These calculated values have been blurred a little, so none is exact.

The entry for the (Mg(Ga) + V(N)) complex in wurtzite GaN (P6_3mc) records the approximate HSE06 (+2/0) charge transition level above the VBM as about 1.35 eV.
Approximate r2SCAN predicts the grain boundary segregation free energy for a solid solution of beryllium in iridium at a temperature of 900 K to be -0.8 eV.
For the binding energy of the complex for n-type limit, EF = Ec (isolated defects minus complex) for the (Cd(Ga) + Ga(i)) complex in wurtzite GaN (P6_3mc), the approximate HSE06 value is about 1.2 eV.
Approximate r2SCAN puts the segregation energy E_seg from the In0.5Al0.5As interior for substitutional Mn on the Al, Ga or In site at the In0.5Al0.5As/In0.5Ga0.5As(001) heterointerface (1.44×10¹⁴/cm²) at about -0.18 eV.
[approximate r2SCAN] The segregation energy E_seg from the GaN interior for Si in place of Al or Ga at the interface of Al0.25Ga0.75N on GaN(0001) (0.95×10¹⁴ per cm²) is about 0.00 eV.
The metastable donor ionization energy (+1/0) obtained with approximate HSE06 for the (Te(As) + V(As)) complex in CuAu-I ordered InGaAs2 (P-4m2, chemically ordered alloy) is -0.4 eV.
Density functional theory with approximate r2SCAN (VASP, relaxed) puts the E_seg relative to the bulk for the As-for-Ge substitution at plane 2, site 3 (1 Ge + 3 Si coordination) in a-Ti0.50(Si,Ge)0.50-on-Si0.5Ge0.5 contact sample 11 at -0.43 eV.
With the approximate r2SCAN functional, the highest saddle-point energy for solute jumps for Si-vacancy-assisted migration of Si-site P in fluorite-type CoSi2 works out to 1.86 eV.
The approximate r2SCAN value of the E(impurity at interface) − E(impurity in bulk Ge) for the Si0.5Ge0.5/Ge(001) heterojunction with an interfacial Ge or Si atom replaced by Sb (0.78×10¹⁴/cm²) (remark: the alloy is an ordered stand-in) is -0.01 eV.
Next is O-vacancy-assisted migration of O-site N in wurtzite ZnO (singly positive), where approximate r2SCAN puts the migration barrier within the (0 0 1) plane at 1.29 eV.
